Surrogate-model predictions.

tetragonal ordered ScIn₀.₈Ga₀.₂ (P4/mmm), Sc vacancy migration, path: the easiest by ML-r2SCAN on a learned potential's paths => migration barrier 1.19 eV
tetragonal MgPd₂In (I4/mmm), diffusion of interstitial Mg, path: the easiest by ML-r2SCAN on a learned potential's paths => migration barrier 0.39 eV